Machine-learning estimates, not calculations

Compound & Symmetry & System & Functional & Remark & Result \\
\hline
HfO2 & Pca21 & Na_Hf-Sr_Hf complex & ML-HSE06 & shallow levels aren't counted & location of ε(-3/-5) above the valence band edge 2.22 eV \\
monoclinic ZrO2 & - & silicon substituting for zirconium paired with substitutional tellurium on the oxygen sublattice & ML-estimated HSE06 & shallow levels aren't counted & energy of the +2/0 transition above the valence band top 2.03 eV \\